A fitted model's guesses for possibly hypothetical materials (not first-principles results):

ML-r2SCAN+D3 run on glassy SiTe (atomic ratio Si:Te = 35:65) (remark: a learned potential made the glass) finished: ΔE_form = 0.01 eV per atom